Estimated by a model fitted to DFT

We ran estimated DFT-HSE06 on a complex of a substitutional strontium impurity at the silicon site and a silicon-on-carbon antisite in 4H-carborundum (remark: shallow levels aren't counted) and found that its (-/0) defect level above the top of the valence band is 1.77 eV. We ran surrogate DFT-HSE06 on a complex of nickel at an interstitial site and hydrogen at an interstitial site in cubic gallium monophosphide and found that its association energy (energy released on pairing) for neutral pair from neutral constituents is 0.73 eV. We ran estimated DFT-HSE06 on a complex of iron at an interstitial site and fluorine at an interstitial site in theta-aluminum(III) oxide (C2/m) (remark: shallow levels aren't counted) and found that its (+/2+) defect level above the top of the valence band is 1.19 eV. When a complex of iron at an interstitial site and a substitutional rhenium impurity at the hafnium site in monoclinic hafnium(IV) oxide (P21/c) is calculated with ML-estimated DFT-HSE06, the association energy (energy released on pairing) for Re_Hf[2-] + Fe_i[-] → (Re_Hf-Fe_i)[3-] is 0.96 eV. When a complex of potassium at an interstitial site and a substitutional sulfur impurity at the germanium site in zincblende Si0.5Ge0.5 (compositionally ordered alloy) is calculated with estimated DFT-HSE06, the association energy (energy released on pairing) for Fermi energy at the conduction band edge is 0.71 eV. We ran surrogate DFT-r2SCAN on interstitial nitrogen diffusion in ordered Hf0.5Zr0.5O2 (Pc) (ordered ferroelectric, charge state -1) and found that its migration barrier is 0.99 eV. When a complex of a substitutional scandium impurity at the silicon site and a substitutional carbon impurity at the oxygen site in alpha-quartz silicon(IV) oxide is calculated with estimated DFT-HSE06 (remark: shallow levels aren't counted), the (0/+) defect level above the top of the valence band is 3.92 eV. We ran ML-estimated DFT-HSE06 on a complex of carbon at an interstitial site and a substitutional tin impurity at the indium site in bixbyite diindium trioxide (Ia-3) (remark: shallow levels aren't counted) and found that its (+/3+) defect level above the top of the valence band is 2.1 eV. When a bismuth-vacancy complex in diamond-cubic germanium (Fd-3m) is calculated with estimated DFT-HSE06 (remark: shallow levels aren't counted), the (2-/-) defect level above the top of the valence band is 0.42 eV. We ran ML-DFT-HSE06 on Pt on Si's site next to interstitial vanadium (V, which isn't a vacancy) in diamond cubic Si (Fd-3m) and found that its association energy (energy released on pairing) for Pt_Si[-] + vanadium_i[0] → (Pt_Si-vanadium_i)[-] is 1.54 eV. We ran estimated DFT-HSE06 on a complex of a substitutional fluorine impurity at the tellurium site and a substitutional fluorine impurity at the tellurium site in zinc telluride (ZnTe) (F-43m) (remark: shallow levels aren't counted) and found that its (0/2+) defect level below the bottom of the conduction band is 1.02 eV. We ran ML-estimated DFT-r2SCAN on interstitial palladium diffusion in yttrium(III) fluoride (YF3) (Pnma) (orthorhombic, charge state 0) and found that its migration barrier is 0.78 eV. We ran ML-predicted DFT-HSE06 on a complex of a substitutional germanium impurity at the gallium site and a substitutional carbon impurity at the oxygen site in beta-gallium sesquioxide (remark: shallow levels aren't counted) and found that its (-/0) defect level above the top of the valence band is 3.26 eV. We ran ML-predicted DFT-HSE06 on As on N's site next to F on N's site in wurtzite GaN (P63mc) and found that its association energy (energy released on pairing) for As_N[0] + F_N[2+] → (As_N-F_N)[2+] is 0.21 eV. We ran ML-predicted DFT-HSE06 on Pd migration by the interstitial mechanism in ZrO2 (P21/c) (monoclinic, charge +4) and found that its migration barrier is 3.24 eV. We ran ML-predicted DFT-HSE06 on a complex of a substitutional phosphorus impurity at the tin site and a substitutional magnesium impurity at the tin site in rutile tin(IV) oxide (P42/mnm) (remark: shallow levels aren't counted) and found that its (0/+) defect level above the top of the valence band is 0.8 eV. We ran surrogate DFT-HSE06 on F on N's site next to Ge on B's site in BN (F-43m) (remark: shallow levels aren't counted) and found that its (+/2+) defect level above the top of the valence band is 1.98 eV. We ran ML-DFT-HSE06 on a complex of hydrogen at an interstitial site and a substitutional arsenic impurity at the tungsten site in 2H-tungsten(IV) selenide (P63/mmc) and found that its association energy (energy released on pairing) for Fermi energy at the conduction band edge is 0.6 eV. We ran ML-estimated DFT-HSE06 on a complex of iron at an interstitial site and a substitutional lanthanum impurity at the zinc site in wurtzite zinc monoxide and found that its association energy (energy released on pairing) for Fermi energy at the conduction band edge is 0.04 eV. When Mg on C's site next to interstitial Li in C (Fd-3m) is calculated with ML-DFT-HSE06 (remark: shallow levels aren't counted), the (-/0) defect level above the top of the valence band is 2.11 eV. When a complex of carbon at an interstitial site and a substitutional tin impurity at the aluminum site in wurtzite aluminium nitride is calculated with ML-estimated DFT-HSE06, the association energy (energy released on pairing) for Fermi energy at mid-gap is 0.29 eV. When a complex of nitrogen at an interstitial site and a substitutional rhenium impurity at the zinc site in zincblende zinc monoselenide is calculated with ML-estimated DFT-HSE06, the association energy (energy released on pairing) for Re_Zn[+] + N_i[0] → (Re_Zn-N_i)[+] is 0.96 eV. When diffusion of the Se_O-V_O complex in strontium titanium trioxide (SrTiO3) (I4/mcm) (tetragonal, charge state +2) is calculated with surrogate DFT-r2SCAN, the migration barrier is 1.19 eV. When S on O's site next to Sr on Ga's site in InGaZnO4 (P2/m) (an ordered alloy) is calculated with surrogate DFT-HSE06 (remark: shallow levels aren't counted), the (3+/4+) defect level above the top of the valence band is 0.44 eV.